- Sn(100) on LaGaO3(100) (orthorhombic perovskite structure): ML-r2SCAN+rVV10 with HSE06 band edges ΦBn 1.71 eV
- Cd(0001)/Si-terminated La2SiO5(010) interface: ML-r2SCAN+rVV10 with HSE06 band edges ΦBn 2.10 eV
- V(110)/PbWO4(101) interface: ML-r2SCAN+rVV10 with HSE06 band edges ΦBn 1.17 eV
- Ir(111)/Ca-terminated CaTiO3(010) interface: ML-r2SCAN+rVV10 with HSE06 band edges ΦBn 1.48 eV
- Zn(0001)/Sc2O3(110) interface: ML-r2SCAN+rVV10 with HSE06 band edges ΦBn 2.10 eV
- Co(0001)/ZrSiO4(101) interface: ML-r2SCAN+rVV10 with HSE06 band edges ΦBn 2.98 eV
- Ag(001)/Ca-terminated CaTiO3(010) interface: ML-r2SCAN+rVV10 with HSE06 band edges ΦBn 1.35 eV
- W(110)/Sr2TiO4(001) interface: ML-r2SCAN+rVV10 with HSE06 band edges ΦBn -0.19 eV
- K(110)/polar orthorhombic hafnia-type ZrO2(110) interface: ML-r2SCAN+rVV10 with HSE06 band edges ΦBn 1.02 eV
- Co(0001) on Ga2O3(010) (β-gallia structure): ML-r2SCAN+rVV10 with HSE06 band edges ΦBn 1.08 eV
- Tl(0001)/BaF2(110) interface: ML-r2SCAN+rVV10 with HSE06 band edges ΦBn 3.38 eV
- Mo(110)/CaF2(110) interface: ML-r2SCAN+rVV10 with HSE06 band edges ΦBn 3.45 eV